Surrogate-model predictions

{"compound": "NbGa₃(001) grown on Nb₅N₆(101̄0)", "method": "ML-estimated r2SCAN+rVV10", "work of separation [J/m²]": 3.4}
{"compound": "Fm-3m Ca(110) on Im-3m W(100)", "method": "ML-estimated r2SCAN+rVV10", "work of separation [J/m²]": 2.3}